Q: What does ML-r2SCAN+rVV10 give for monoclinic B12H18ClPO3 [P2_1, No. 4]?
A: The hole mass is 15.0 m_e.

Task: estimate the ML-r2SCAN+rVV10 result for triclinic O16H18N2Zn [P-1, No. 2].
Answer: hole mass 23.9 m_e

Task: estimate the ML-r2SCAN+rVV10 result for monoclinic AgMgInS3 [Cm, No. 8].
Answer: hole mass 1.01 m_e

Task: estimate the ML-r2SCAN meta-GGA result for monoclinic Bi11Sc12AsO48 [C2, No. 5].
Answer: hole mass 5.2 m_e

Task: estimate the ML-r2SCAN meta-GGA result for Rb6Li14Be8As3P9 [C2].
Answer: hole mass 0.74 m_e

Q: What does ML-r2SCAN meta-GGA give for tetragonal Pb2SiZrO8 [I-4, No. 82]?
A: The hole mass is 3.5 m_e.

Task: estimate the ML-r2SCAN+rVV10 result for HfGeSeS2 [C2/m].
Answer: hole mass 0.80 m_e

Task: estimate the ML-r2SCAN meta-GGA result for orthorhombic FrRbSbF5 [Cmcm, No. 63].
Answer: hole mass 10.9 m_e

Task: estimate the ML-r2SCAN meta-GGA result for orthorhombic K2PtS2 [Immm, No. 71].
Answer: hole mass 1.57 m_e

Q: What does ML-r2SCAN meta-GGA give for orthorhombic Ba4NdScS4O15 [Cmmm, No. 65]?
A: The hole mass is 2.88 m_e.

Task: estimate the ML-r2SCAN+U result for trigonal K2Mn(PO4)2 [P-3, No. 147].
Answer: hole mass 10.6 m_e

Q: What does ML-r2SCAN+rVV10 give for rhombohedral Rb4Lu3ScS8 [R-3m, No. 166]?
A: The hole mass is 0.81 m_e.

Task: estimate the ML-r2SCAN meta-GGA result for orthorhombic AgHfInO4 [Imma, No. 74].
Answer: hole mass 2.66 m_e

Task: estimate the ML-HSE06 with spin-orbit coupling where it matters, averaged at 300 K, over all directions result for orthorhombic NaLiU2Ta2O12 [Pnma, No. 62].
Answer: mean hole mass in HSE06 2.80 mₑ

Q: What does ML-r2SCAN meta-GGA give for tetragonal KNaSi2 [I4_1/acd, No. 142]?
A: The hole mass is 1.07 m_e.

Q: What does ML-r2SCAN+U give for triclinic LiGe3O4 [P-1, No. 2]?
A: The hole mass is 1.30 m_e.